Properties predicted by machine learning (not calculations):

crystal  theory  remark  electron barrier [eV]
orthorhombic NbB(010) contact to orthorhombic LaLuO₃(001)  ML-r2SCAN+rVV10 with HSE06 band edges  this method failed a lab check  2.36
Fm-3m YB12(110) on Pmc21 ScAlN2(100) [wurtzite (11-20)]  ML-r2SCAN+rVV10 with HSE06 band edges  this method failed a lab check  1.58
face-centered cubic Pt(111) contact to Cr₂Se₃(10-11) (R-3c)  ML-r2SCAN+rVV10 with HSE06 band edges  this method failed a lab check  0.47
cubic Co₂MnGa(100) contact to tetragonal InGaAs₂(100) [zincblende (110)]  ML-r2SCAN+rVV10 with HSE06 band edges  this method failed a lab check  -0.05
P-3m1 Sc2C(01-11) on P21/c La2SiO5(010), fit 2  ML-r2SCAN+rVV10 with HSE06 band edges  this method failed a lab check  1.35
rhombohedral PtTe(0001) contact to cubic CaS(100), coincidence cell 2  ML-r2SCAN+rVV10 with HSE06 band edges  this method failed a lab check  2.43
Pnma TiSi(110) on P63/mmc MoS2(0001), fit 2  ML-r2SCAN+rVV10 with HSE06 band edges  this method failed a lab check  0.45
fcc Cu(110) contact to B2 TlCl(110)  ML-r2SCAN+rVV10 with HSE06 band edges  this method failed a lab check  0.16
monoclinic Nb₂Se(001) contact to cubic C(110), coincidence cell 3  ML-r2SCAN+rVV10 with HSE06 band edges  this method failed a lab check  4.15
trigonal NiTe₂(0001) contact to tetragonal AgGaSe₂(101)  ML-r2SCAN+rVV10 with HSE06 band edges  this method failed a lab check  0.55
L12 NbRh₃(100) contact to orthorhombic ScAlO₃(110)  ML-r2SCAN+rVV10 with HSE06 band edges  this method failed a lab check  2.63
Fm-3m Pt(111) on Cm AlGa3N4(010) [wurtzite (11-20)]  ML-r2SCAN+rVV10 with HSE06 band edges  this method failed a lab check  1.85
body-centered cubic W(100) contact to half-Heusler YPtSb(110)  ML-r2SCAN+rVV10 with HSE06 band edges  this method failed a lab check  0.70
orthorhombic AuSn₄(010) contact to orthorhombic Ag₂BaSnSe₄(001), coincidence cell 3  ML-r2SCAN+rVV10 with HSE06 band edges  this method failed a lab check  0.57
Ru₇Si₃(0001) (P6₃mc) contact to tetragonal Bi₂O₂Se(103)  ML-r2SCAN+rVV10 with HSE06 band edges  this method failed a lab check  -0.39
Pm-3m LuMg(110) on P-4m2 AlInAs2(100) [zincblende (110)]  ML-r2SCAN+rVV10 with HSE06 band edges  this method failed a lab check  0.38
I4/mmm Hf3Te2(001) on P63mc CdSe(10-10)  ML-r2SCAN+rVV10 with HSE06 band edges  this method failed a lab check  -0.06
inverse perovskite Ti₃InN(100) contact to monoclinic SrBi₂O₄(100)  ML-r2SCAN+rVV10 with HSE06 band edges  this method failed a lab check  0.38
cubic Ir(111) contact to skutterudite CoSb₃(110)  ML-r2SCAN+rVV10 with HSE06 band edges  this method failed a lab check  0.58
HfSe(100) (Fm-3m) contact to orthorhombic Ba₂ZnBi₂(010)  ML-r2SCAN+rVV10 with HSE06 band edges  this method failed a lab check  0.18
cubic LaPb₃(100) contact to trigonal Pd₃P₂S₈(0001)  ML-r2SCAN+rVV10 with HSE06 band edges  this method failed a lab check  0.56
hexagonal AuSn(0001) contact to orthorhombic TcP₃(100)  ML-r2SCAN+rVV10 with HSE06 band edges  this method failed a lab check  0.33
hexagonal NbN(10-12) contact to wolframite-type InNbO₄(110)  ML-r2SCAN+rVV10 with HSE06 band edges  this method failed a lab check  0.75
orthorhombic Cr₃C₂(100) contact to orthorhombic InGaN₂(100) [wurtzite (11-20)]  ML-r2SCAN+rVV10 with HSE06 band edges  this method failed a lab check  -0.27
orthorhombic Ni₂Si(101) contact to SiO₂(001) (P4₃2₁2)  ML-r2SCAN+rVV10 with HSE06 band edges  this method failed a lab check  3.77
tetragonal MoB(001) contact to cubic ZnS(110)  ML-r2SCAN+rVV10 with HSE06 band edges  this method failed a lab check  1.24
cubic MgPd(100) contact to orthorhombic PbCl₂(100), coincidence cell 3  ML-r2SCAN+rVV10 with HSE06 band edges  this method failed a lab check  1.23
R-3m Bi(0001) on P21/c La2Si2O7(001)  ML-r2SCAN+rVV10 with HSE06 band edges  this method failed a lab check  3.24
C2/m NbTe2(10-1) on P63mc AlN(10-10)  ML-r2SCAN+rVV10 with HSE06 band edges  this method failed a lab check  3.39
orthorhombic Y₃Ge₄(001) contact to hexagonal BN(0001), coincidence cell 2  ML-r2SCAN+rVV10 with HSE06 band edges  this method failed a lab check  1.27
I4/mmm Sc(101) on R-3m Sb2Te3(0001)  ML-r2SCAN+rVV10 with HSE06 band edges  this method failed a lab check  -0.08
tetragonal TaO₂(100) contact to trigonal La₂O₃(0001)  ML-r2SCAN+rVV10 with HSE06 band edges  this method failed a lab check  1.39